Calculated results with some random noise added

1. bulk hexagonal BN, magnesium on the boron site paired with a vacancy on the nitrogen site: approximate HSE06 (remark: at or just beyond a band edge in HSE06) ε(+2/+1) − E_V -0.26 eV